A fitted model's guesses for real and hypothetical materials

Calculations on HgBaSiS4 in Ama2, no. 40 with ML-r2SCAN+SOC yield a hole-band spin splitting of 0.1 meV.

With ML-r2SCAN+SOC, we obtain for AcCl2Br in Cmcm a hole-band spin splitting of 0.0 meV.